These calculated values have been blurred a little, so none is exact

Formula, System, Theory, Remark, Transition level above valence band (-2/-3) [eV]
monoclinic HfO2, nearest-neighbour configuration of a vacancy left by a missing O atom and one Al atom in place of a host Hf atom, approximate HSE06, at or just beyond a band edge in HSE06, 6.02